{"compound": "Ba₂Sn intermetallic", "space_group": "Pnma, #62", "system": "Na_Ba defect, growth conditions most conducive to defect formation", "method": "ML-r2SCAN with HSE06 band edges", "remark": "further charges may be stable", "formation energy at the VBM for charge state 0 [eV]": 0.38}
{"compound": "Cu2GeSe3", "space_group": "Cmc21", "system": "Cu vacancy, in the growth that favours it most", "method": "ML-r2SCAN with HSE06 band edges", "remark": "further charges may be stable", "formation energy at the VBM for charge state 0 [eV]": 0.49}
{"compound": "Ca₂Si₃O₈", "space_group": "Pmmm, #47", "system": "Va_Ca defect, growth conditions most conducive to defect formation", "method": "ML-r2SCAN with HSE06 band edges", "remark": "further charges may be stable", "formation energy at the VBM for charge state 0 [eV]": 4.81}
{"compound": "AgGa5S8", "space_group": "F-43m", "system": "Ni on Ga's site, in the growth that favours it most", "method": "ML-r2SCAN with HSE06 band edges", "remark": "further charges may be stable", "formation energy at the VBM for charge state 0 [eV]": 0.47}